Predictions of a model fitted to DFT for real and hypothetical materials

Calculations on trigonal Zr<sub>2</sub>SiGeO<sub>7</sub> [P31m, no. 157] with ML-DFT-HSE06 yield a high-frequency relative permittivity of 3.7.
With ML-r2SCAN+rVV10 with HSE06 band edges, we obtain for P-4m2 InGaSb2(112) [zincblende (110)] on Fm-3m CdF2(110) a valence-band edge of InGaSb<sub>2</sub> above that of CdF<sub>2</sub> of 5.1 eV.
Calculations on Ba<sub>2</sub>BiSbO<sub>6</sub>(10-11) on top of Pd<sub>3</sub>P<sub>2</sub>S<sub>8</sub>(0001) with ML-r2SCAN+rVV10 (remark: this method failed a lab check) yield a W<sub>sep</sub> of 0.2 J/m^2.
With ML-r2SCAN+rVV10, we obtain for SrMg<sub>2</sub>Bi<sub>2</sub>(0001) on top of GaSb(110) (remark: this method failed a lab check) a W<sub>sep</sub> of 0.6 J/m^2.
With ML-DFT-r2SCAN, we obtain for rhombohedral Ni<sub>2</sub>AuPb<sub>4</sub> [R-3m, no. 166] an intraband plasma frequency of 5.2 eV.
With ML-r2SCAN+rVV10 with HSE06 band edges, we obtain for 1L SnS<sub>2</sub> contacted by As(0001) (remark: this method failed a lab check) an n-SBH of 0.2 eV.
With ML-r2SCAN+rVV10, we obtain for monoclinic Sn<sub>3</sub>Bi<sub>2</sub>B<sub>2</sub>S<sub>9</sub> [P2<sub>1</sub>/c, no. 14] an electron effective mass m* of 0.6 mₑ.
Calculations on tetragonal MoO<sub>2</sub>(100) on top of Sb<sub>2</sub>Te<sub>3</sub>(0001) with ML-r2SCAN+rVV10 (remark: this method failed a lab check) yield a W<sub>sep</sub> of 0.2 J/m^2.
With ML-DFT-r2SCAN, we obtain for the neutral V<sub>Be</sub> defect in tetragonal Be<sub>3</sub>In<sub>2</sub>O<sub>4</sub> [P-42<sub>1</sub>m, no. 113] (Be-rich regime) a defect formation enthalpy ΔH<sub>f</sub> of 4.0 eV.
Calculations on SrGa2(P2O7)2 [P-1] with ML-DFT-r2SCAN yield an electron effective mass m* of 0.5 mₑ.
With ML-DFT-r2SCAN, we obtain for a dilute solid solution of ruthenium in cubic W [Im-3m, no. 229] an impurity solution energy relative to its pure element of 0.9 eV.
With ML-DD-RSH-CAM, we obtain for N on Ge's site in Ge5Si11 [P1] (remark: further charges may be stable) a (0/−1) thermodynamic transition level above the valence band edge of 0.7 eV.